As4Ga4HgSe (P4/nmm), temperature: 300; ML-r²SCAN; isotopically pure average lattice thermal conductivity at room temperature (r2SCAN, BTE): 4 W/(m K)
Cu2InO6Sb (P2_1/c), temp. 300 K; ML-r²SCAN; isotopically pure κ_ph: 8 W/(m K)
KMgF3 (P63/mmc), at 300 K; ML-r²SCAN+rVV10; isotopically pure κ_ph: 5 W/(m K)
K2PbS4Zr (P2/m), temperature: 300; ML-r²SCAN; isotopically pure average lattice thermal conductivity at room temperature (r2SCAN, BTE): 1.3 W/(m K)
Ba2InTe4 (P-1); ML-r²SCAN; isotopically pure average lattice thermal conductivity at room temperature (r2SCAN, BTE): 0.5 W/(m K)
Cu2O6SbSc (P2_1/c); ML-r²SCAN; isotopically pure average lattice thermal conductivity at room temperature (r2SCAN, BTE): 9 W/(m K)
Be26GeS27 (F-43m), temp. 300 K; ML-r²SCAN; isotopically pure κ_ph: 29 W/(m K)
ordered Ba1.5Ca1.5Ga2O6 (P4mm), temp. 300 K; ML-r²SCAN; isotopically pure κ_ph: 2.3 W/(m K)
CdLu2Se4 (Pnma), temp. 300 K; ML-r²SCAN; isotopically pure κ_ph: 2.1 W/(m K)
Cs2N12Zn (Pca2_1), temp. 300 K; ML-r²SCAN; isotopically pure κ_ph: 0.5 W/(m K)
TaS(VS4) (P4/n); ML-r²SCAN; isotopically pure average lattice thermal conductivity at room temperature (r2SCAN, BTE): 6 W/(m K)
Bi3GaSe6 (R3m), temp. 300 K; ML-r²SCAN+rVV10; isotopically pure κ_ph: 1.0 W/(m K)
H3CN (Cm), temperature: 300; ML-r²SCAN+rVV10; isotopically pure average lattice thermal conductivity at room temperature (r2SCAN, BTE): 5 W/(m K)
AlFS (P3m1), temp. 300 K; ML-r²SCAN+rVV10; isotopically pure κ_ph: 16 W/(m K)
Be3S2Te (Cc); ML-r²SCAN; isotopically pure average lattice thermal conductivity at room temperature (r2SCAN, BTE): 39 W/(m K)
AgSb2 (Pna2_1), temperature: 300; ML-r²SCAN; isotopically pure average lattice thermal conductivity at room temperature (r2SCAN, BTE): 0.9 W/(m K)